# Estimates from a network trained on simulations (not first-principles results)

## orthorhombic K2Zn5As4 [#63]
ML-HSE06 results
high-frequency dielectric constant: 10.4

## monoclinic PbHfGe4O12 [#12]
ML-HSE06 results
estimated Eg: 2.84 eV

## amorphous KTaSe (atomic ratio K:Ta:Se = 48:39:13)
ML-r2SCAN results
remark: a learned potential made the glass
dielectric constant κ (static): 13.5

## Ba2HfTe4 [P21/m]
an ML model of an optimally tuned hybrid with spin-orbit coupling results
estimated Eg: 2.52 eV